MoRh2Pt4 in C2/m was studied in ML-DFT (r2SCAN), where its volume equals 14.8 Å³ per atom.